{"formula": "ZnGaAl", "sg": "P-62m", "xc": "ML-r2SCAN", "plasma energy [eV]": 8.41}
{"formula": "La2Ta3Ag2", "sg": "C2/m", "xc": "ML-r2SCAN", "plasma energy [eV]": 3.10}
{"formula": "Sr3Zr10Al2InRu12", "sg": "P1", "xc": "ML-r2SCAN", "plasma energy [eV]": 2.19}
{"formula": "InY₄Si₃", "sg": "Pmm2", "xc": "ML-r2SCAN", "plasma energy [eV]": 3.28}